A fitted model's guesses for real and hypothetical materials (not calculations).

## a-Nb₀.₆Ge₀.₄O₂.₃ on top of GaN
ML-r²SCAN with hybrid band edges results
remark: a learned potential made the glass; this method failed a lab check
conduction-band offset ΔEc (Nb₀.₆Ge₀.₄O₂.₃ relative to GaN): 1.10 eV

## a-Nb₀.₈Hf₀.₂O₂.₄ on top of 4H-SiC
ML-r²SCAN with hybrid band edges results
remark: a learned potential made the glass; this method failed a lab check
conduction-band offset ΔEc (Nb₀.₈Hf₀.₂O₂.₄ relative to 4H-SiC): -0.13 eV